Task: estimate the ML-r2SCAN+rVV10 result for the (10-11) surface plane of In2Mg3Se6 (space group R3).
Answer: valence band maximum below the vacuum level 6.00 eV